Surrogate-model predictions

Within ML-predicted HSE06, O in place of one Zr atom beside a Mg_Zr substitution in monoclinic ZrO2 (remark: shallow levels aren't counted) is found to have a position of the -2/-3 level above the VBM of 3.6 eV.

The Ge_B-Mn_i pair in c-BN was studied in ML-estimated HSE06 (remark: shallow levels aren't counted), where its transition level above valence band (+1/0) equals 4.16 eV.

Within ML-predicted HSE06, Ti substituting for Al adjacent to I substituting for O in α-Al2O3 (remark: shallow levels aren't counted) is found to have a transition level above valence band (+2/+1) of 3.61 eV.

Within ML-predicted HSE06, the 1NN complex of Sc occupying one Ge site with Si substituting for O in rutile GeO2 (P42/mnm) (remark: shallow levels aren't counted) is found to have a location of ε(0/-1) above the valence band edge of 2.77 eV.

Within estimated HSE06, the first-neighbour pair formed by Sr on the Ga sublattice and Ge on the Ga sublattice in monoclinic Ga2O3 (remark: shallow levels aren't counted) is found to have a +1/0 charge-state transition energy above the VBM of 0.63 eV.

Within ML-HSE06, Y on Hf's site next to interstitial Co in HfZrO4 (Pc) (an ordered alloy) (remark: shallow levels aren't counted) is found to have a +3/+2 charge-state transition energy above the VBM of 0.99 eV.

Within ML-estimated HSE06, As occupying one N site immediately neighbouring substitutional Ta on the Si site in beta-Si3N4 (remark: shallow levels aren't counted) is found to have a transition level above valence band (0/-1) of 4.17 eV.

A V_Al vacancy next to a copper interstitial in zinc-blende AlAs was studied in estimated HSE06 (remark: shallow levels aren't counted), where its ε(-1/-2) − E_V equals 0.93 eV.

Within ML-HSE06, substitutional Ti on the Al site immediately neighbouring a single Cd atom replacing Al in wurtzite AlN (remark: shallow levels aren't counted) is found to have a 0/-1 charge-state transition energy above the VBM of 4.11 eV.

Within ML-HSE06, a single Cl interstitial next to the C interstitial in bixbyite In2O3 (remark: shallow levels aren't counted) is found to have a +3/+1 thermodynamic level (from VBM) of 1.93 eV.

A single As atom replacing Ga next to an extra Fe atom between lattice sites in crystalline InGaZnO4, with Ga and Zn ordered in rows was studied in estimated HSE06 (remark: shallow levels aren't counted), where its transition level for +5/+4 relative to the VBM equals 0.28 eV.

The Si_O-F_i pair in wurtzite BeO was studied in ML-estimated HSE06 (remark: shallow levels aren't counted), where its ε(-1/-3) − E_V equals 6.07 eV.

Within ML-HSE06, a complex of a manganese atom at an interstitial site and a Si_i interstitial in diamond cubic Si (remark: shallow levels aren't counted) is found to have a (0/-1) level measured from the valence band maximum of 1.13 eV.

Within ML-predicted HSE06, Mg at a site normally held by Hf adjacent to the Co_i defect in monoclinic HfO2 (remark: shallow levels aren't counted) is found to have a transition level above valence band (+1/0) of 2.08 eV.

A Mg atom occupying a W site beside Hf on the W site in bulk 2H-WS2 was studied in ML-HSE06 (remark: shallow levels aren't counted), where its energy of the -1/-2 transition above the valence band top equals 0.74 eV.

Substitutional lanthanum on the gallium sublattice paired with substitutional oxygen on the phosphorus sublattice in zinc-blende GaP (F-43m) was studied in ML-estimated HSE06 (remark: shallow levels aren't counted), where its 0/-1 thermodynamic level (from VBM) equals 1.37 eV.

The Cu_i defect adjacent to P occupying one Si site in α-quartz SiO2 was studied in ML-predicted HSE06 (remark: shallow levels aren't counted), where its transition level for 0/-2 relative to the VBM equals 7.15 eV.

Within surrogate HSE06, one Y atom in place of a host Ga atom paired with substitutional Fe on the Ga site at nearest-neighbour distance in α-GaN (remark: shallow levels aren't counted) is found to have a 0/-1 ionization level above the VBM of 2.7 eV.

Within surrogate HSE06, the Mo_W substitutional defect directly beside the Sr-on-W substitution in 2H-WSe2 (P63/mmc) (remark: shallow levels aren't counted) is found to have a +1/0 charge-state transition energy above the VBM of 0.1 eV.

Within ML-estimated HSE06, Si-site vanadium paired with Si-site Zn in 4H-silicon carbide (remark: shallow levels aren't counted) is found to have a trap level Et − Ev (2−/3−) of 3.14 eV.

Within ML-estimated HSE06, a vacancy on the O sublattice adjacent to one O atom in place of a host Ce atom in ceria (CeO2) (remark: shallow levels aren't counted) is found to have a thermodynamic +2/0 level above the valence band of 2.22 eV.

The Al_Sn-C_Sn pair in rutile SnO2 was studied in ML-estimated HSE06 (remark: shallow levels aren't counted), where its transition level above valence band (0/-1) equals 1.34 eV.

Within surrogate HSE06, a H interstitial paired with interstitial K in cubic Sc2O3 (Ia-3) (remark: shallow levels aren't counted) is found to have a transition level above valence band (+2/0) of 3.47 eV.

Within ML-estimated HSE06, a complex of S occupying one C site and the Co_i defect at nearest-neighbour separation in diamond (remark: shallow levels aren't counted) is found to have a thermodynamic +3/+2 level above the valence band of 0.64 eV.

Fe on In's site next to interstitial vanadium (V, which isn't a vacancy) in zinc-blende InP (F-43m) was studied in ML-predicted HSE06 (remark: shallow levels aren't counted), where its (+/0) CTL above the VBM equals 0.96 eV.

Within surrogate HSE06, Zr on Ga's site next to interstitial Be in In0.5Ga0.5As, with In and Ga in alternate (001) planes (the real alloy is mostly random) (remark: shallow levels aren't counted) is found to have a ε(+3/+1) above the valence band maximum of 0.37 eV.

Within ML-HSE06, Ba on the Ga sublattice with the S_As substitutional defect as its nearest neighbour in zinc-blende GaAs (remark: shallow levels aren't counted) is found to have a location of ε(+1/0) above the valence band edge of 0.06 eV.

The nearest-neighbour pair of interstitial Cu and S occupying one N site in orthorhombic Si2N2O was studied in surrogate HSE06 (remark: shallow levels aren't counted), where its transition level above valence band (+2/0) equals 3.46 eV.

Zr occupying one Y site next to substitutional As on the O site in bixbyite Y2O3 was studied in ML-estimated HSE06 (remark: shallow levels aren't counted), where its transition level for +3/+2 relative to the VBM equals 1.66 eV.

Within estimated HSE06, F at a site normally held by Te immediately neighbouring the Ge_Zn substitutional defect in ZnTe (F-43m) (remark: shallow levels aren't counted) is found to have a ε(+1/-1) − E_V of 1.57 eV.

Substitutional Se on the O site adjacent to B at a site normally held by Zr in ZrSiO4 (I41/amd) was studied in ML-HSE06 (remark: shallow levels aren't counted), where its E(0/-1) − E_VBM equals 2.09 eV.

A complex of substitutional Ag on the Ge sublattice and a B atom occupying a Ge site in germanium was studied in ML-HSE06 (remark: shallow levels aren't counted), where its -1/-2 level, VBM-referenced equals 0.44 eV.